Estimates from a network trained on simulations for possibly hypothetical materials.

DyCo4In(111) surface (F-43m) by ML-RPBE -> RPBE adsorption energy of H -0.56 eV
MnVO3(11-20) surface (R3c) by ML-RPBE -> RPBE adsorption energy of H -0.22 eV
VSnSb(010) surface (Fmmm) by ML-BEEF-vdW, on RPBE's structures -> ΔE_ads of Cl* (DFT, BEEF-vdW) -1.33 eV
Nb5SbAu5Se5(110) surface (P4/mmm) by ML-DFT (r2SCAN) -> CO adsorption energy using the regularized-restored SCAN (r²SCAN) functional -1.72 eV
LiCo2Sn (Fm-3m), (110) surface by ML-RPBE -> ΔE_ads(CO) at the RPBE level -2.16 eV
NaBaNi (R-3m), (0001) surface by ML-RPBE -> RPBE adsorption energy of N 0.11 eV
Co3RuGa4(212) surface (Pmmm) by ML-RPBE -> RPBE adsorption energy of C 1.98 eV
LaMg2Pt2(001) surface (I4/mmm) by ML-DFT (r2SCAN) -> H adsorption energy (r2SCAN) -0.51 eV
SrSe3(001) surface (P4/mmm) by an ML model of the study of adsorption in HSE06 (starting from r²SCAN's structures) -> HSE06 adsorption energy of CO -0.25 eV
Pt3S (Cmcm), (112) surface by ML-RPBE -> RPBE adsorption energy of H -0.30 eV
SnTm2Se4(100) surface (I-42d) by an ML model of the study of adsorption in HSE06 (starting from r²SCAN+rVV10's structures) -> E_ad of S using HSE06 -0.05 eV
Ag2CuTaS4(100) surface (P-42m) by ML-DFT (r2SCAN) -> OH adsorption energy using the regularized-restored SCAN (r²SCAN) functional 0.63 eV
CuAlSnS4(231) surface (I-4) by an ML model of the study of adsorption in HSE06+D4 (starting from r²SCAN+rVV10's structures) -> adsorption energy of oxygen from HSE06 with the D4 dispersion correction 1.25 eV
Pd6Au3Sb(10-1) surface (P2_1/m) by ML-RPBE -> ΔE_ads(CO) at the RPBE level -1.30 eV
Ga7RhO12(100) surface (P-1) by ML-RPBE -> RPBE adsorption energy of H 0.61 eV
V5MoAl2(101) surface (I4/mmm) by ML-RPBE -> RPBE adsorption energy of N -2.21 eV
Sc2HfVN4(001) surface (P4/mmm) by ML-RPBE -> ΔE_ads(CO) at the RPBE level -0.71 eV
BiSnO2(10-10) surface (P6_3/mmc) by ML-RPBE -> RPBE adsorption energy of O 1.03 eV
Sr8RhZn2 (C2/m), (10-1) surface by ML-RPBE -> RPBE adsorption energy of H -0.51 eV
BaMg46Pd21(11-20) surface (P6/mmm) by an ML model of the study of adsorption in HSE06+D4 (starting from r²SCAN+rVV10's structures) -> adsorption energy of oxygen from HSE06 with the D4 dispersion correction -1.85 eV
BiAuOSe(10-11) surface (R3) by ML-RPBE -> RPBE adsorption energy of H 0.18 eV
Sr2Rh5Sn4(010) surface (Fmmm) by an ML model of the study of adsorption in HSE06 (starting from r²SCAN's structures) -> HSE06 adsorption energy of OH -1.03 eV
ZrNiMn(210) surface (Pnma) by ML-DFT (r2SCAN) -> O adsorption energy (r2SCAN) -2.44 eV
CrRu3Ga2(100) surface (Cmm2) by ML-BEEF-vdW, on RPBE's structures -> E_ads of OH (BEEF-vdW) -0.36 eV